Estimates, from a fitted model

# ML-estimated formation enthalpy [eV per atom]
MnK6O4 -1.5
AgRbS -0.79
AlIn25O39 -2.0
CdSe0.8Ta0.2 -0.55
LaCsTe2 -1.7
Y2Lu4Mg2S2O9 -3.5
AgCeO2 (I41/amd) -2.5
Pd5Zr -0.55
GaPm -0.71
Ga7Mn -0.10
Au5Ni 0.03
Mg5AgO8 -2.2
As2H6OS (P-1, #2) -0.24
Pd3Ge -0.49
LaAl1.4Ni3.6 -0.52
Cs3Rb3Nd2Cl12 -2.4